Neural-network predictions for known or invented materials.

[ML-DFT-r2SCAN] CsLaTeS [R3m], (01-18) facet: surface formation energy = 0.31 J/m2